{"formula": "ErH2 deposited on CdS(10-10)", "xc": "ML-r²SCAN with HSE06 band edges", "remark": "this method failed a lab check; 4f levels left out", "ΦBn [eV]": -0.1}
{"formula": "Mo2Ni5Ir2", "sg": "P-1", "xc": "ML-DFT-r2SCAN", "K0 [GPa]": 272}
{"formula": "Fr2NaInCl6", "sg": "Fm-3m", "xc": "ML-r²SCAN+rVV10", "estimated VBM–CBM gap [eV]": 3.8}
{"formula": "SbPS4 (antimony thiophosphate)", "sg": "No. 2", "case": "sulfur-site nitrogen (N_S), at the defect's most favorable μ limit", "xc": "ML-r²SCAN+rVV10 with HSE06 band edges", "remark": "further charges may be stable", "defect formation energy at mid-gap [eV]": 1.6}
{"formula": "Tm5InGa2", "sg": "No. 8", "xc": "ML-DFT-r2SCAN", "Drude plasma frequency [eV]": 1.9}
{"formula": "amorphous Hf44Co32Y18Zr6 oxide", "xc": "ML-r²SCAN with HSE06's shift", "remark": "a learned potential made the glass; this method failed a lab check", "estimated optical band gap (Tauc) [eV]": 4.3}
{"formula": "MgIn/HfO2 interface", "xc": "ML-DFT-r2SCAN", "remark": "a learned potential made the glass", "ideal work of separation with unrelaxed surfaces [J/m2]": 1.7}
{"formula": "Pr2MgIrO6", "sg": "No. 14", "xc": "ML-PBEsol+U", "static k value": 19}
{"formula": "SrS2(112) covered by Mg2GeO4(110)", "xc": "ML-r²SCAN+rVV10 with HSE06 band edges", "band offset VBM(Mg2GeO4) − VBM(SrS2) [eV]": -3.3}
{"formula": "La2O3 (lanthanum oxide)", "sg": "No. 164", "case": "lanthanum-site thulium (Tm_La), at the defect's most favorable μ limit", "xc": "ML-r²SCAN with HSE06 band edges", "remark": "further charges may be stable", "defect formation energy at mid-gap [eV]": 0.6}
{"formula": "SrCaMgSbP", "sg": "No. 36", "xc": "ML-r²SCAN+rVV10", "remark": "without LO-TO splitting", "highest optical phonon frequency at Γ [cm-1]": 315}
{"formula": "Hf3AlON", "sg": "P-3m1", "xc": "ML-DFT-r2SCAN", "ΔEf [eV/atom]": -1.7}